Surrogate-model predictions

We ran ML-predicted HSE06 on a Ga_i interstitial next to an extra, interstitial Ga atom in wurtzite GaN (remark: shallow levels aren't counted) and found that its transition level above valence band (+5/+4) is 0.84 eV.
When the Ge-on-C substitution and the Be-on-C substitution side by side in 4H-SiC is calculated with ML-estimated HSE06, the energy lowering upon pairing, Be_C(+1) + Ge_C(+1) → Be_C–Ge_C(+2) is 1.2 eV.
We ran ML-estimated DFT-HSE06 on Co on Si's site next to interstitial vanadium (V, which isn't a vacancy) in diamond cubic Si (space group Fd-3m) and found that its E_bind (isolated defects minus complex) for Co_{Si}^{-} + vanadium_{i}^{+} ⇌ (Co_{Si}-vanadium_{i})^{0} is 1.36 eV.
When Hf_i(+4) in CaF2 (space group Fm-3m) (fluorite-type) is calculated with ML-estimated r2SCAN, the migration barrier is 3.06 eV.
When the C_Al substitutional defect paired with substitutional O on the N site at nearest-neighbour distance in wurtzite AlN is calculated with surrogate HSE06 (remark: shallow levels aren't counted), the location of ε(+2/+1) above the valence band edge is 3.16 eV.
We ran ML-estimated HSE06 on a complex of substitutional N on the O site and Be substituting for Zr at nearest-neighbour separation in monoclinic ZrO2 (space group P21/c) (remark: shallow levels aren't counted) and found that its thermodynamic charge transition level (+2/+1) from the valence band is 2.17 eV.
We ran estimated HSE06 on interstitial F next to interstitial H in diamond and found that its binding energy with pair and constituents neutral is 4.17 eV.
When C on O's site next to interstitial F in zircon, ZrSiO4 is calculated with ML-predicted HSE06 (remark: shallow levels aren't counted), the transition level below conduction band (-1/-3) is 1.93 eV.
When the nearest-neighbour configuration of As on the Ce sublattice and a single O vacancy in ceria (CeO2) is calculated with ML-HSE06 (remark: shallow levels aren't counted), the energy of the +3/+1 transition above the valence band top is 2.3 eV.
When cadmium substituting for gallium paired with potassium substituting for gallium in zinc-blende GaAs (space group F-43m) is calculated with ML-HSE06 (remark: shallow levels aren't counted), the 0/-1 level, VBM-referenced is 0.21 eV.
We ran ML-estimated HSE06 on substitutional I on the O sublattice next to substitutional Ta on the Ga sublattice in β-Ga2O3 (remark: shallow levels aren't counted) and found that its thermodynamic +3/+2 level above the valence band is 2.84 eV.
We ran surrogate HSE06 on Te at a site normally held by O adjacent to an extra C atom between lattice sites in A-type La2O3 and found that its energy lowering upon pairing, Te_O(-2) + C_i(-2) → Te_O–C_i(-4) is 0.39 eV.
When S in place of one O atom beside Mg substituting for Hf in ferroelectric orthorhombic HfO2 is calculated with ML-estimated HSE06 (remark: shallow levels aren't counted), the transition level for 0/-2 relative to the VBM is 2.6 eV.
When Si occupying one B site and the Se-on-N substitution on neighbouring sites in c-BN is calculated with estimated HSE06, the energy lowering upon pairing, Se_N(+1) + Si_B(-1) → Se_N–Si_B(0) is 2.1 eV.
When a complex of B substituting for Hf and a P_Si substitution in hafnon, HfSiO4 is calculated with estimated HSE06, the pair binding energy (B_Hf(-1) + P_Si(+1) → B_Hf–P_Si(0)) is 0.88 eV.
When a Sn_Y substitution paired with an extra, interstitial fluorine atom in bixbyite Y2O3 is calculated with ML-estimated HSE06 (remark: shallow levels aren't counted), the energy of the 0/-2 transition above the valence band top is 4.17 eV.